GaNi4La2Ge3 (P-4m2, tetragonal)
functional: ML-r2SCAN
ε″ (interband, 1.5 eV): 16